Approximate values: calculated results with some random noise added.

In approximate r2SCAN (VASP, relaxed), the ΔSBH for electrons associated with substitutional As on Si site 1 of plane 2, with 4 Si nearest neighbors, in sample 15 of an amorphous Ti0.50Si0.50 contact to Si is -0.32 eV.
Entry for substitutional P on Ge site 1 of plane 2, with 4 Ge nearest neighbors, in sample 1 of an amorphous Ti0.50Ge0.50 contact to Ge: approximate r2SCAN (VASP, relaxed) ΔSBH for electrons = about -0.22 eV.
The approximate r2SCAN (VASP, unrelaxed) functional places the ΔSBH for electrons for substitutional B on Si site 1 of plane 2, with 4 Si nearest neighbors, in sample 14 of an amorphous Ti0.50Si0.50 contact to Si at about 0.20 eV.
The table lists the approximate HSE06 + SOC ΔSBH for electrons for substitutional P on Si site 1 (4 Si neighbors) in layer 3 of the a-Ti0.50(Si,Ge)0.50/Si0.5Ge0.5 contact (sample 23) as about -0.63 eV.
In the case of substitutional As on Si site 1 of plane 4, with 4 Si nearest neighbors, in sample 1 of an amorphous Zr0.50Si0.50 contact to Si, the ΔSBH for electrons from approximate r2SCAN (VASP, relaxed) is about -0.77 eV.
The predicted ΔSBH for electrons for sample 17 of the junction between Si0.5Ge0.5 and amorphous Ti0.50(Si,Ge)0.50 with P in place of Ge (atomic layer 1, site 3, first coordination shell: 1 Ti, 2 Ge, 2 Si), using approximate HSE06 + SOC, is about -0.2 eV.
Our approximate r2SCAN (VASP, relaxed) estimate of the ΔSBH for electrons for substitutional In on Si site 4 of plane 2, with 4 Si nearest neighbors, in sample 24 of an amorphous Ti0.50Si0.50 contact to Si is about 0.43 eV.
Using approximate HSE06 + SOC, we find that the ΔSBH for electrons for substitutional B on Si site 2 of plane 3, with 4 Si nearest neighbors, in sample 1 of an amorphous Hf0.50Si0.50 contact to Si is 0.55 eV.
[approximate r2SCAN (VASP, relaxed)] The ΔSBH for electrons for P for Si in the film (site 10, with 7 Ni and 2 Si as neighbours) at a contact of amorphous Ni0.50Si0.50 on Si, sample 3 is -0.05 eV.
Note on substitutional B on Si site 1 of plane 3, with 4 Si nearest neighbors, in sample 1 of an amorphous Ni0.50Si0.50 contact to Si: ΔSBH for electrons with approximate HSE06 + SOC is about 0.51 eV.
System: an amorphous Ti0.50(Si,Ge)0.50 contact to Si0.5Ge0.5 with P replacing Ge at film site 11 (neighbors: 6 Ti + 2 Si, sample 10); functional: approximate HSE06 + SOC; ΔSBH for electrons: about -0.25 eV.
The ΔSBH for electrons obtained with approximate HSE06 + SOC for substitutional P on Si site 3 of plane 4, with 4 Si nearest neighbors, in sample 2 of an amorphous Co0.50Si0.50 contact to Si is -0.99 eV.
